silver iodide (110)/SiGe (110) heterointerface
functional: ML-r2SCAN+rVV10 with HSE06 band edges
valence offset (film less substrate): -1.11 eV

CaYOs2C2 (P-4m2)
functional: ML-r2SCAN
bulk modulus: 141 GPa

Mg$_{3}$Se$_{2}$S (P6$_{3}$/mmc), sulfur on the selenium site, in the growth that favours it most
functional: ML-r2SCAN+rVV10 with HSE06 band edges
remark: further charges may be stable
formation energy with Fermi level in mid gap: 0.04 eV

crystalline nitrogen/a-HfSiO$_{4}$ interface, interfacial oxygen 4.5 nm⁻²
functional: ML-r2SCAN
remark: a learned potential made the glass; this method failed a lab check
effective work function: 5.11 eV

Bi$_{2}$O$_{2}$(SeO$_{3}$) (Aem2), fluorine dopant on a bismuth site
functional: ML-HSE06
remark: further charges may be stable
transition level above valence band (+1/0): 0.82 eV

amorphous Ge45Te27S28
functional: ML-r2SCAN
remark: a learned potential made the glass
static dielectric constant: 21.7

Im-3m Na(110) on I4mm BaSrTi2O6(100) [perovskite (110)]
functional: ML-r2SCAN+rVV10
remark: this method failed a lab check
work of separation: 1.03 J/m²

AgInSe (Pnma), (101) surface
functional: ML-r2SCAN
work function: 4.33 eV

Hf2TiS6 (C2/m), (101) surface, from the bulk band edges
functional: ML-r2SCAN+rVV10
ionization potential: 6.19 eV

Gd$_{2}$Pa$_{2}$Tl$_{2}$Si$_{2}$O$_{13}$ (P-3m1)
functional: ML-HSE06
predicted band gap: 4.07 eV

MgZnSe$_{2}$ (Cm), vanadium dopant on a magnesium site
functional: ML-HSE06
remark: further charges may be stable
transition level above valence band (+1/0): 1.51 eV

Hg$_{0.3125}$Zn$_{0.6875}$S$_{0.1875}$Se$_{0.8125}$/CdS$_{0.8125}$Se$_{0.1875}$ heterojunction, strained to In$_{0.25}$Ga$_{0.75}$As (001)
functional: ML-HSE06+SOC
remark: this method failed a lab check
hole barrier from the first layer into the second: 0.50 eV

WFe$_{3}$Ir$_{4}$ (C2/m), (100) surface
functional: ML-r2SCAN
work function: 4.57 eV

BSeO4F (R3)
functional: ML-r2SCAN
static permittivity: 4.65

SrYbI$_{4}$ (P2/m)
functional: ML-r2SCAN+rVV10
shear modulus: 8.1 GPa

La$_{7}$Dy$_{9}$GeSe$_{11}$ (Cmcm)
functional: ML-r2SCAN
energy of formation: -1.82 eV per atom

sinoite (Si$_{2}$ON$_{2}$)
functional: ML-HSE06
predicted band gap: 6.69 eV

Sc$_{2}$FeC$_{2}$ (C2/m)
functional: ML-r2SCAN
plasma frequency: 1.85 eV

In$_{0.4375}$Ga$_{0.5625}$P/In$_{0.1875}$Al$_{0.5}$Ga$_{0.3125}$As heterojunction, strained to GaAs (110)
functional: ML-HSE06+SOC
remark: this method failed a lab check
electron barrier from the first layer into the second: 0.07 eV

CuPd (110) on a potassium bromide (001) (rock salt type) substrate
functional: ML-r2SCAN+rVV10 with HSE06 band edges
electron barrier: 2.36 eV

Rb$_{8}$In$_{11}$Ni$_{3}$As$_{6}$Au (C2/c)
functional: ML-r2SCAN
electronic permittivity: 11.8

Ti$_{3}$Nb$_{7}$Fe$_{7}$O$_{33}$ (P-4m2)
functional: ML-r2SCAN+U
predicted band gap: 0.00 eV

KAlTi3O8 (P-1)
functional: ML-r2SCAN
static permittivity: 20.9

Y$_{2}$PtCu (P2$_{1}$/m), (30-1) surface
functional: ML-r2SCAN
surface energy: 1.15 J/m²